ML-r²SCAN with HSE06 band edges predicts that a Sb-on-Ge substitution in CaGe₄O₉ (C2) (remark: further charges may be stable) has a transition level below conduction band (0/-1) of 1.18 eV.
ML-r²SCAN with HSE06 band edges gives S on O's site in Ba4Sb2TeO12 (R3m) (remark: further charges may be stable) a transition level below conduction band (0/-1) of 0.27 eV.
ML-r²SCAN gives Ag₃Cl₃In₅Rh₆Zr₃ (P4mm) a resistivity times mean free path of 32.1 ×10⁻¹⁶ Ω m².
ML-r²SCAN predicts that Bi₂Ga₉Y₃ (Immm) has a hydrostatic bulk modulus of 69 GPa.